Estimates for ideal, clean interfaces

surrogate r²SCAN+rVV10 gives Pnma Co₂Si(001) on top of Imma BaPbO₃(121) (remark: this method failed a lab check: work of separation) a work of separation of 3.5 J/m². surrogate r²SCAN+rVV10 predicts that the Ga₂O₃(0001) (corundum structure)/Sn(100) interface (remark: this method failed a lab check: a work of adhesion's change between two substrates) has a work of separation of 0.8 J/m². surrogate r²SCAN+rVV10 gives P6₃/mmc Nb₄AlC₃(0001) on top of Fm3̄m TaC(100) a work of separation of 3.58 J/m². surrogate r²SCAN+rVV10 predicts that P63/mcm Sc5Ge3(10-10) on I4/mcm CuAl2(101) has a work of separation of 2.78 J/m². surrogate r²SCAN+rVV10 gives Fm-3m Co2MnSi(111) on P-3m1 CaMg2Sb2(0001) (remark: this method failed a lab check: work of separation) a work of separation of 2.19 J/m². surrogate r²SCAN+rVV10 predicts that Fd3̄m ScNi₂(111) on top of Pnma BaCu₂Se₂(001) (remark: this method failed a lab check: work of separation) has a work of separation of 3.01 J/m². surrogate r²SCAN+rVV10 gives P2/c GdTaO₄(001) on top of Pnma NdGaO₃(100) a work of separation of 2.12 J/m². surrogate r²SCAN+rVV10 predicts that P42/mnm GeO2(100) on I-42m Cu2HgSiTe4(110) has a work of separation of 0.43 J/m².